Estimates for ideal, clean interfaces

- K2SiF6(110) (Fm-3m)/CaTiO3(001) (Pnma) stack: estimated r2SCAN+rVV10 W_sep 0.51 J m-2